ML estimates.

With ML-HSE06+SOC, we obtain for GaAs₀.₈₁₂₅Sb₀.₁₈₇₅/In₀.₂₅Al₀.₁₂₅Ga₀.₆₂₅As₀.₈₇₅Sb₀.₁₂₅, coherently strained to (110)-oriented InAs (remark: this method failed a lab check) an electron barrier from the first layer into the second of 0.07 eV.
With ML-r²SCAN, we obtain for the (010) surface of ScTa3C4 in Cmmm a work function of 3.50 eV.
Calculations on Rb2SiO2(NH2)2 in P21/c with ML-r²SCAN yield a hole mass of 11.6 m_e.
With ML-r²SCAN+rVV10, we obtain for a-S-Ge-Ta-Se (41 at.% Ge, 8 at.% Ta and 5 at.% Se, balance S) (remark: a learned potential made the glass) a formation energy of -0.26 eV/atom.